Formula & Space group & Method & min(E$_{non}$-FM) − E$_{FM}$ [meV per magnetic atom] \\
\hline
Mn1 Pd3 Y2 & I4mm & ML-r²SCAN+rVV10 & -13 \\
Cu9 O48 W16 & Fmmm & ML-DFT (r2SCAN) & 0 \\